Estimates, from a fitted model

For each compound: ML-estimated band gap [eV]; ML-estimated thermal conductivity k [W/m·K]
Cs3SbSe4 | 2.2 0.56
Zr0.9Ti0.1S3 | 1.8 4.0
MgSe6Si2Tl2 | 2.1 0.53
LiPS6Zn3 | 3.3 1.9
Na0.08Rb0.92O2 | 1.8 1.0
Pb0.08Ba1.92MnAg1.86Se2O2 | 1.2 1.1
NaLa1.8Sr0.2TaO6 (P21/c, no. 14) | 4.4 1.7
Cu0.9Ag0.1InTe2 | 1.0 2.8
Cs3Sb0.41Bi1.59Cl9 (P321, no. 150) | 2.9 0.29
Ni2O4Sr | 0.73 3.4
Ca2N3Ta | 2.7 4.8
In0.02TePb0.98 | 0.33 1.9
CaN5NbSr4 | 2.1 1.7
C3Sc2SrTi | 0.9 10
CsTlO2 (Immm) | 2.3 1.6
SiC0.8As0.2 | 2.4 90
IrO5PRb | 1.2 3.0
LiNaSe | 3.4 2.9
EuOS2Sb | 1.2 1.6
AgPS6Zn3 | 2.9 1.0
Ca2O6OsZn | 0.77 2.4
CaOSeZn | 3.5 3.0
Na10Zn4Ge4S17 | 3.2 1.5
Cs2Gd2O9Sb2 | 3.9 2.1
FSeSrYb | 1.4 1.9
FRb3Tl4 (I4/mcm, no. 140) | 0.70 2.4
Ga5.94Sb0.06Te10Pb | 1.0 0.9
ZnLu2Se2.83Te1.17 | 1.6 1.5
BaCu2SnSe3.11S0.89 (Ama2, no. 40) | 1.7 0.71
Rb0.92K0.08B5.67 | 2.0 35
MoS0.01Se1.99 (P63/mmc, no. 194) | 1.4 29
H3O3PSe | 5.1 1.3